Properties predicted by machine learning for materials that may not exist

When a S_P center in BeGeP2 (space group I-42d) is calculated with ML-r2SCAN with HSE06 band edges (remark: further charges may be stable), the charge-state transition level (1+/0) referenced to the VBM is 1.3 eV.
When a Co(0001)/A-type sesquioxide-structured La2O3(0001) stack is calculated with ML-r2SCAN+rVV10 (remark: this method failed a lab check), the interfacial work of separation is 1.2 J m⁻².
When La24GeTe12S23 (space group Pmm2) is calculated with ML-HSEsol, the predicted energy gap is 1.0 eV.
When amorphous Si75Sc12Al10Mg3 oxide is calculated with ML-DFT-r2SCAN (remark: a learned potential made the glass), the formation energy is -3.0 eV atom⁻¹.
We ran ML-DFT-r2SCAN on TiPd8Zn2 (space group C2/m) and found that its ΔE_f is -0.5 eV atom⁻¹.
We ran ML-DFT-r2SCAN on the (011) Ga3RbP6O20 surface (space group C222_1) and found that its specific surface energy is 0.9 J m⁻².
We ran ML-DFT-r2SCAN on a film of Ca3Pt on a-HfO2, interfacial oxygen 7 nm⁻² (remark: a learned potential made the glass) and found that its work of separation W_sep without relaxation is 3.0 J m⁻².
We ran ML-r2SCAN+rVV10 on Mo2Ta2ZrMgO14 (space group P2_1/c) and found that its hole effective mass is 7 m0.
When Ag(001) on MgF2(101) (rutile structure) is calculated with ML-r2SCAN+rVV10 with HSE06 band edges, the n-type Schottky barrier is 2.9 eV.
We ran ML-DFT-r2SCAN on Pd2IrMg6 (space group P-3m1) and found that its plasma frequency ω_p is 5.4 eV.
We ran ML-DD-RSH-CAM on Mg on Ga's site in Ga2TiO5 (space group Cmcm) (remark: further charges may be stable) and found that its charge-state transition level (0/1-) referenced to the VBM is 1.7 eV.
We ran ML-DFT-r2SCAN on a film of AuGa on a-SiO2 (remark: a learned potential made the glass) and found that its work of separation W_sep without relaxation is 0.1 J m⁻².
We ran ML-DFT-r2SCAN on Be2HfC2 (space group P-3m1) and found that its plasma energy ħω_p (r2SCAN) is 3.1 eV.
When Hf2ZrNi4BRh4 (space group P6/mmm) is calculated with ML-DFT-r2SCAN, the ΔE_f is -0.7 eV atom⁻¹.
We ran ML-DFT-HSE06 on a Nb_Hf center in HfO2 (space group P2_1/c) (remark: further charges may be stable) and found that its charge-state transition level (1+/0) referenced to the VBM is 3.6 eV.
When a Pb(001)/delafossite-structured CuAlO2(01−12) stack is calculated with ML-r2SCAN+rVV10 with HSE06 band edges, the n-type Schottky barrier is 1.4 eV.